# Surrogate-model predictions (not first-principles results)

* HfVAl<sub>2</sub>(111) surface (I4/mmm): ML-DFT-r2SCAN surface energy 1.96 J m⁻²
* zinc tin arsenide(114) surface (I-42d): ML-r2SCAN+rVV10 surface energy 0.87 J m⁻²
* Ge<sub>3</sub>TeS<sub>2</sub>(11-20) surface (P3m1): ML-DFT-r2SCAN surface energy 0.25 J m⁻²
* Ca<sub>3</sub>Sc<sub>4</sub>O<sub>8</sub>(111) surface (Cmcm): ML-DFT-r2SCAN surface energy 1.10 J m⁻²